# Neural-network predictions for possibly hypothetical materials (not calculations)

[ML-r2SCAN] monoclinic Ca7TeSO8 in No. 4: r2SCAN high-frequency relative permittivity = 4.05
[ML-r2SCAN] rhombohedral Rb2Cd(SeO3)2 in No. 166: static dielectric constant = 8.1
[ML-r²SCAN with HSE06 band edges] Hf4CuSi4 on Si(111), with segregated Ba (remark: this method failed a lab check): ΦBn = 0.32 eV
[ML-r²SCAN+rVV10] orthorhombic ZnIn2SiP4 in No. 31, temperature: 300: lattice contribution to the thermal conductivity at room temperature (directional average, single isotope per element, r2SCAN + BTE) = 24.4 W/m-K
[ML-r²SCAN+rVV10] triclinic GaTe3I3Cl3F9(1-11) surface in No. 2: valence band maximum below the vacuum level = 7.33 eV
[ML-r²SCAN, quasi-harmonic to first order] cubic HfCo4Ni in No. 216: r²SCAN orientation-averaged coefficient of linear thermal expansion at room temperature = 11.2 ppm/°C
[ML-r2SCAN] KNa2NiO2 in I4/mmm: electron band mass = 16.6 m_e
[ML-r²SCAN+rVV10] R-3m As(0001) on P42/mnm IrO2(100) (remark: this method failed a lab check): work of separation per unit area = 1.66 J/m^2
[ML-r2SCAN] monoclinic Mg2Mn2Al3Rh5Se16 in No. 3: bulk modulus B0 = 77 GPa
[ML-r²SCAN+rVV10] non-crystalline Ta0.8Si0.2O1.716N0.456 (remark: a learned potential made the glass): E = 108 GPa
[ML-r2SCAN] cubic Ba2Cu5Pd12Pt6(110) surface in No. 227: E_surf = 1.42 J/m^2
[ML-r2SCAN] monoclinic BaSr2Te3O9 in No. 4: static dielectric constant = 11.7
[ML-r²SCAN with hybrid band edges] amorphous In2Ti2O7 on Si (remark: a learned potential made the glass; this method failed a lab check): electron injection barrier = -0.03 eV
[ML-r²SCAN+rVV10] non-crystalline Hf0.85Y0.11Sr0.04O1.739N0.111 (remark: a learned potential made the glass): energy of formation = -3.62 eV per atom
[ML-r²SCAN with HSE06 band edges] monoclinic Na3NpV2S6 in No. 12, S_Np defect, in the growth that favours it most (remark: further charges may be stable): formation energy ΔEf with the Fermi level at the center of the bandgap = 2.27 eV
[ML-r²SCAN, averaged at 300 K, over all directions] orthorhombic ordered Cd0.75Zn0.25S in No. 31: mean hole effective mass mh* = 1.10 m_e